# Approximate values from a learned model for materials that may not exist

Calculations on the (102) face of scandium digermanate (Sc2Ge2O7) (P2_1/m, no. 11) with ML-DFT (r2SCAN) yield a valence band maximum below the vacuum level of 7.4 eV.
Calculations on Zn3Ag2F8 (P4_332, no. 212) with ML-r²SCAN+U yield a shear modulus μ of 12 GPa.